RT ML-estimated a lattice parameter of KTi0.99Ir0.01S2 (space group R-3m): 3.86 Å
RT ML-estimated a lattice parameter of Zn2RuTm (space group Fm-3m): 5.50 Å